Machine-learning estimates, not calculations

the cubic lutetium monosulfide (100)/tetragonal tetrapalladium sulfide (110) interface was studied in ML-estimated r2SCAN+rVV10, where its work per unit area to separate the interface into two free surfaces equals 3.21 J m⁻².
the cubic tantalum carbide (100)/hexagonal magnesium(0001) interface was studied in ML-estimated r2SCAN+rVV10, where its work per unit area to separate the interface into two free surfaces equals 1.45 J m⁻².
Within ML-estimated r2SCAN+rVV10, the cubic lead titanate (100)/rhombohedral bismuth triiodide (01-12) interface is found to have a work per unit area to separate the interface into two free surfaces of 0.33 J m⁻².
RuAl(110) on NbB(010) (CrB structure) was studied in ML-estimated r2SCAN+rVV10 (remark: this method has passed no lab check, and failed one on pairs that react), where its reversible work per unit area to separate the interface into two free surfaces equals 4.52 J m⁻².
the cubic iron(100)/D03 LaMg3(110) interface was studied in ML-estimated r2SCAN+rVV10, where its work per unit area to separate the interface into two free surfaces equals 2.82 J m⁻².
Within ML-estimated r2SCAN+rVV10, the cubic CoGa(110)/tetragonal zinc germanium arsenide (110) interface (remark: this method failed a lab check: work of separation) is found to have a work per unit area to separate the interface into two free surfaces of 1.65 J m⁻².
the orthorhombic Ta5B6(010)/marcasite-type copper diselenide (101) interface was studied in ML-estimated r2SCAN+rVV10, where its work per unit area to separate the interface into two free surfaces equals 2.26 J m⁻².
the A15 trichromium silicide (110)/orthorhombic ruthenium diboride (100) interface was studied in ML-estimated r2SCAN+rVV10, where its work per unit area to separate the interface into two free surfaces equals 5.26 J m⁻².